{"formula": "Ta/c-BN (110)", "xc": "ML-r²SCAN with HSE06 band edges", "remark": "this method failed a lab check", "hole barrier [eV]": 2.66}
{"formula": "V3B2/c-BN (001)", "xc": "ML-r²SCAN with HSE06 band edges", "remark": "this method failed a lab check", "hole barrier [eV]": 2.80}
{"formula": "AuCu on 4H-SiC(000-1)", "xc": "ML-r²SCAN with HSE06 band edges", "remark": "this method failed a lab check", "hole barrier [eV]": 1.77}
{"formula": "NbS/AlGaN2 (0001)", "xc": "ML-r²SCAN with HSE06 band edges", "remark": "this method failed a lab check", "hole barrier [eV]": 3.42}
{"formula": "NiP/Ge (111)", "xc": "ML-r²SCAN with HSE06 band edges", "remark": "this method failed a lab check", "hole barrier [eV]": 0.03}
{"formula": "HfSn/CdSe (0001)", "xc": "ML-r²SCAN with HSE06 band edges", "remark": "this method failed a lab check", "hole barrier [eV]": 1.90}
{"formula": "Pt5Ga3 on 6H-SiC(0001)", "xc": "ML-r²SCAN with HSE06 band edges", "remark": "this method failed a lab check", "hole barrier [eV]": 1.37}
{"formula": "Rh/β-Ga2O3 (-201)", "xc": "ML-r²SCAN with HSE06 band edges", "remark": "this method failed a lab check", "hole barrier [eV]": 3.18}